# Values estimated by a neural network for materials that may not exist (not first-principles results)

| formula | space group | method | formation energy [eV/atom] |
|---|---|---|---|
| K2NaSb3O9 | Pnn2 | ML-DFT (r2SCAN) | -1.73 |
| Sc3TaC2Se2 | P3m1 | ML-DFT (r2SCAN) | -1.27 |
| trigonal NaNb6Te8 | No. 147 | ML-DFT (r2SCAN) | -0.61 |
| orthorhombic Rb3Sr4Mg2H9 | No. 63 | ML-DFT (r2SCAN) | -0.37 |
| triclinic Al3H4C2(PO4)3 | No. 2 | ML-hybrid DFT (HSE06) | -2.09 |
| monoclinic ScNi4Si | No. 8 | ML-DFT (r2SCAN) | -0.52 |
| rhombohedral Cs3Rb(O2)3 | No. 167 | ML-r2SCAN+rVV10 | -1.05 |
| triclinic Tl2YbP2S7 | No. 1 | ML-r2SCAN+rVV10 | -0.77 |
| orthorhombic Be4In5Ni6S9N6 | No. 71 | ML-HSE06+D3 | -0.55 |
| tetragonal La4YSc4Sb2Te6 | No. 99 | ML-DFT (r2SCAN) | -1.49 |
| monoclinic SnTeO4 | No. 5 | ML-r2SCAN+rVV10 | -1.44 |
| CoOs2ICl12 | C2/m | ML-r2SCAN+rVV10 | -0.66 |